Machine-learning estimates, not calculations

Within surrogate r2SCAN+rVV10, Ca(111) deposited on YB-terminated YB$_2$(11−21) (remark: this method has passed no lab check, and failed one on pairs that react) is found to have a work of separation of 1.93 J/m².